Surrogate-model predictions

ML-estimated r2SCAN+rVV10 predicts that Al(100)/TbHg(111) has a W_sep of 2.2 J/m^2.

ML-estimated r2SCAN+rVV10 gives Cu3NbS4(110)/ScPtSb(110) a W_sep of 1.2 J/m^2.

ML-estimated r2SCAN+rVV10 predicts that Ti2AlC(0001)/monoclinic MoTe2(001) has a W_sep of 2.3 J/m^2.

ML-estimated r2SCAN+rVV10 predicts that Pm-3m ScPt3(100) on Pna21 ZnSiN2(010) (remark: this method failed a lab check: work of separation) has a W_sep of 2.5 J/m^2.

ML-estimated r2SCAN+rVV10 predicts that Mo5Si3(110)/Nb6C5(11-1) has a W_sep of 3.5 J/m^2.

ML-estimated r2SCAN+rVV10 gives P63/mmc Ta4AlC3(0001) on Fm-3m Co2FeGa(100) a W_sep of 5 J/m^2.

ML-estimated r2SCAN+rVV10 gives ThOS(001)/TlCl(100) a W_sep of 0.3 J/m^2.

ML-estimated r2SCAN+rVV10 predicts that CuTe(001)/MgCN2(11-20) (remark: this method failed a lab check: work of separation) has a W_sep of 0.3 J/m^2.

ML-estimated r2SCAN+rVV10 predicts that HfH2(112)/Pt(110) has a W_sep of 4.4 J/m^2.

ML-estimated r2SCAN+rVV10 gives NiSi2(111)/Nb(100) a W_sep of 4 J/m^2.

ML-estimated r2SCAN+rVV10 predicts that Ag(001) deposited on LaInO3(010) (orthorhombic perovskite type) (remark: this method failed a lab check: a work of adhesion's change between two substrates) has a W_sep of 1.6 J/m^2.

ML-estimated r2SCAN+rVV10 gives Ti8C5(01-12)/YZn(111) a W_sep of 2.5 J/m^2.

ML-estimated r2SCAN+rVV10 gives LaMg3(100)/ScB2(0001) a W_sep of 4 J/m^2.

ML-estimated r2SCAN+rVV10 gives Nb(110) deposited on Al-ended Ti3AlC2(0001) (312 MAX type) (remark: this method has passed no lab check, and failed one on pairs that react) a W_sep of 3.9 J/m^2.

ML-estimated r2SCAN+rVV10 predicts that P63/mcm Zr5Si3(10-11) on Fm-3m SnTe(111) (remark: this method failed a lab check: work of separation) has a W_sep of 2.2 J/m^2.

ML-estimated r2SCAN+rVV10 gives In(101)/Zr2Ni(110) a W_sep of 2.9 J/m^2.